Te2O5F2 has an ML-estimated volume per atom of 14.71 Å^3.
Here, Fe0.1005Ni0.5695Se2 has an ML-estimated volume per atom of 18.70 Å³.
Worth remembering: Cs2KInF6 has an ML-estimated volume per atom V₀ of 19.46 Å³.